compound, method, remark, work of separation W_sep [J/m^2]
cubic Cu(100) covered by cubic GaAs(110), ML-r2SCAN+rVV10, this method failed a lab check, 1.76
P63/mmc WSe2(0001) on P63/mmc Ta3AlC2(0001), ML-r2SCAN+rVV10, this method failed a lab check, 1.62
4H SiC(0001)A covered by tetragonal Ba3In2O6(001), ML-r2SCAN+rVV10, this method failed a lab check, 2.78
rhombohedral RbSmS2(10-14) covered by TaN(10-10) [P-62m], ML-r2SCAN+rVV10, this method failed a lab check, 1.60
rhombohedral Sb2Te3(0001) covered by orthorhombic CaSc2O4(001), ML-r2SCAN+rVV10, this method failed a lab check, 0.36
Pmc21 AlInN2(110) [wurtzite (10-10)] on Cmc21 Zn2PN3(100), ML-r2SCAN+rVV10, this method failed a lab check, 2.18
Fddd TiGe2(111) on P63mc CdS(11-20), ML-r2SCAN+rVV10, this method failed a lab check, 0.59
Ia-3 Sc2O3(110) on I4/mcm KInTe2(100), ML-r2SCAN+rVV10, this method failed a lab check, 0.36